Values estimated by a neural network for possibly hypothetical materials

Q: What does ML-r²SCAN give for ordered Sn0.5Ge0.25Si0.25 in P-1, triclinic?
A: The plasmonic quality factor −ε_1/ε_2 at 633 nm is 0.02.

Task: estimate the ML-r²SCAN result for Ni3Sn2Te2 in I213.
Answer: plasmonic quality factor −ε_1/ε_2 at 633 nm 0.10

Q: What does ML-r²SCAN give for Pt8NbAs2 in C2/m, monoclinic?
A: The plasmonic quality factor −ε_1/ε_2 at 633 nm is 0.04.

Task: estimate the ML-r²SCAN result for LiPt3O6 in Cmmm, orthorhombic.
Answer: plasmonic quality factor −ε_1/ε_2 at 633 nm 0.02

Q: What does ML-r²SCAN give for Ba2WZn3Ga4 in P-4m2, tetragonal?
A: The plasmonic quality factor −ε_1/ε_2 at 633 nm is 0.19.

Q: What does ML-r²SCAN give for La2Y4Sc4CoNi in P3m1, trigonal?
A: The plasmonic quality factor −ε_1/ε_2 at 633 nm is 0.12.

Task: estimate the ML-r²SCAN result for Pt3AuGa2 in P-3m1, trigonal.
Answer: plasmonic quality factor −ε_1/ε_2 at 633 nm 0.45

Task: estimate the ML-r²SCAN result for Sr3Ag4Zn4 in Immm, orthorhombic.
Answer: plasmonic quality factor −ε_1/ε_2 at 633 nm 1.46

Q: What does ML-r²SCAN give for LaZn11Ge in C2/m, monoclinic?
A: The plasmonic quality factor −ε_1/ε_2 at 633 nm is 0.46.

Task: estimate the ML-r²SCAN result for ordered Zr0.75Hf0.25 in Imm2, orthorhombic.
Answer: plasmonic quality factor −ε_1/ε_2 at 633 nm 0.06

Task: estimate the ML-r²SCAN result for CoOs2Pd5W4C4 in Pnnm, orthorhombic.
Answer: plasmonic quality factor −ε_1/ε_2 at 633 nm 0.09

Task: estimate the ML-r²SCAN result for Zr2Ta9Ti3Sn6 in P-3m1, trigonal.
Answer: plasmonic quality factor −ε_1/ε_2 at 633 nm 0.01

Q: What does ML-r²SCAN give for HfZr2TiN4 in P2/m, monoclinic?
A: The plasmonic quality factor −ε_1/ε_2 at 633 nm is 4.72.

Task: estimate the ML-r²SCAN result for Pt9GaSn2 in P4/mmm, tetragonal.
Answer: plasmonic quality factor −ε_1/ε_2 at 633 nm 0.00

Task: estimate the ML-r²SCAN result for Er2ZrTi2Zn6Co in Cmcm, orthorhombic.
Answer: plasmonic quality factor −ε_1/ε_2 at 633 nm 0.04

Q: What does ML-r²SCAN give for LaMgPt2Al2 in P-3m1?
A: The plasmonic quality factor −ε_1/ε_2 at 633 nm is 0.37.

Q: What does ML-r²SCAN give for K4Bi2O in I4/mmm, tetragonal?
A: The plasmonic quality factor −ε_1/ε_2 at 633 nm is 0.65.

Task: estimate the ML-r²SCAN result for LaScIn2Ag2Au4 in F-43m.
Answer: plasmonic quality factor −ε_1/ε_2 at 633 nm 0.89

Task: estimate the ML-r²SCAN result for La5MnS6 in P21/m.
Answer: plasmonic quality factor −ε_1/ε_2 at 633 nm 0.03

Task: estimate the ML-r²SCAN result for Ti5NbPt2 in P-4m2.
Answer: plasmonic quality factor −ε_1/ε_2 at 633 nm 0.32

Q: What does ML-r²SCAN give for Ti6ZnNi in Pm-3, cubic?
A: The plasmonic quality factor −ε_1/ε_2 at 633 nm is 0.40.

Q: What does ML-r²SCAN give for Y2PtAl8 in P4/mmm, tetragonal?
A: The plasmonic quality factor −ε_1/ε_2 at 633 nm is 0.00.

Q: What does ML-r²SCAN give for Sc5Zn2Si in I4/mcm, tetragonal?
A: The plasmonic quality factor −ε_1/ε_2 at 633 nm is 0.31.

Q: What does ML-r²SCAN give for CaLaAu2O4 in P4/mmm, tetragonal?
A: The plasmonic quality factor −ε_1/ε_2 at 633 nm is 0.00.